Estimates, from a fitted model

For each compound: ML-estimated band gap energy [eV]; ML-estimated formation energy [eV per atom]; ML-estimated bulk modulus [GPa]; ML-estimated total thermal conductivity [W/m·K]
BaS0.6O2.4: 5.8 -2.68 57 1.93
Fm-3m HCl0.2F0.8: 9.8 -1.38 9.4 1.85
antimony sulfochloride: 2.3 -0.62 24.3 1.24
InP0.92Sb0.08: 1.2 -0.33 67 16.4
O4 W1 Zr1: 1.3 -2.85 225 5.6
EuTeBr: 1.2 -1.81 31.4 1.55
SnB2Te3F2: 1.5 -0.89 26.6 2.88
Cd3 P2 Se8: 2.2 -0.42 33.1 0.96
As2 Cr1 Li1 O7: 3.0 -1.83 76 3.86
In4Se2.55S0.45: 0.72 -0.48 34.2 0.75
KSmSe1.3S0.7: 3.1 -2.05 40.5 2.30
Li2.1Na0.9TaO4: 4.7 -2.67 88 1.85
Ba1 Pb1 S3 (Pnma): 1.5 -1.14 39.3 0.75
Cs2 Cu1 Se6 Tl3: 1.1 -0.58 20.1 0.350
Li1.88Rb0.12IrO3: 0.31 -1.58 104 3.44
Zn1.2Pd0.0005O0.7995: 2.0 -1.27 111 3.38